Machine-learning estimates, not calculations

According to ML-estimated r2SCAN+rVV10, In(001)/BP(100) (remark: this method failed a lab check: work of separation) has a work of separation of 2 J/m².
At the ML-estimated r2SCAN+rVV10 level, the interface between Au(001) and rutile-structured RuO2(101) (remark: this method has passed no lab check, and failed one on pairs that react) shows a work of separation of 1.2 J/m².
At the ML-estimated r2SCAN+rVV10 level, Ru7B3(0001)/Ir(110) shows a work of separation of 4.9 J/m².
According to ML-estimated r2SCAN+rVV10, Pm-3n Mo3Ga(100) on I4/mcm Ta5Ge3(110) has a work of separation of 4.7 J/m².
According to ML-estimated r2SCAN+rVV10, NdMg2(111)/WTe2(001) has a work of separation of 1.3 J/m².
According to ML-estimated r2SCAN+rVV10, Fd-3m Fe3O4(100) on Pbam PbZrO3(001) (remark: this method failed a lab check: work of separation) has a work of separation of 2 J/m².
At the ML-estimated r2SCAN+rVV10 level, Rh(110)/HgCdTe2(100) [zincblende (110)] (remark: this method failed a lab check: work of separation) shows a work of separation of 2.4 J/m².
At the ML-estimated r2SCAN+rVV10 level, P-3m1 Nd2O2Se(0001) on P42/nmc ZrO2(100) shows a work of separation of 1.8 J/m².
According to ML-estimated r2SCAN+rVV10, TiGe2(111)/hexagonal CdS(11-20) (remark: this method failed a lab check: work of separation) has a work of separation of 0.5 J/m².
According to ML-estimated r2SCAN+rVV10, TaN(11-20) (P-62m)/Ba2ZnO3(001) (remark: this method failed a lab check: work of separation) has a work of separation of 1.9 J/m².
According to ML-estimated r2SCAN+rVV10, Sn(110)/PtSi(011) has a work of separation of 1.5 J/m².
According to ML-estimated r2SCAN+rVV10, Ta(111)/Pt2Te3(0001) has a work of separation of 2.1 J/m².
According to ML-estimated r2SCAN+rVV10, Lu(10-11)/body-centered cubic W(110) has a work of separation of 4 J/m².
According to ML-estimated r2SCAN+rVV10, CoSn(20-21)/Lu(0001) has a work of separation of 3.2 J/m².
At the ML-estimated r2SCAN+rVV10 level, Ba3SnO(100)/SrS2(001) (remark: this method failed a lab check: work of separation) shows a work of separation of 2.4 J/m².
According to ML-estimated r2SCAN+rVV10, Pd3S(001)/TmTl(111) has a work of separation of 3.5 J/m².